These calculated values have been blurred a little, so none is exact.

According to approximate r²SCAN with HSE06 band edges, the hole barrier for a film of Ni2Si on Si(110), with Ca segregation (remark: this method failed its lab check) equals 0.3 eV.
With exchange and correlation described by approximate r²SCAN with hybrid band edges, the hole barrier for amorphous Al0.8Sc0.2O1.5 on Ge (remark: a learned potential made the glass; this method failed its lab check) is about 3.45 eV.
System: a film of RuB2 on 6H-SiC(000-1) (remark: this method failed its lab check); functional: approximate r²SCAN with HSE06 band edges; hole barrier: 1.9 eV.
Approximate r²SCAN with HSE06 band edges predicts the hole barrier for a film of CoGa3 on Si(001) (remark: this method failed its lab check) to be about 1.04 eV.
